Q: What does ML-r²SCAN give for monoclinic NaMg(TeO4)F (C2/c)?
A: The high-frequency dielectric constant is 2.70.

Q: What does ML-r2SCAN with HSE06 band edges give for Ti3Ir on InAs(001) (remark: this method failed a lab check)?
A: The n-type Schottky barrier is -0.42 eV.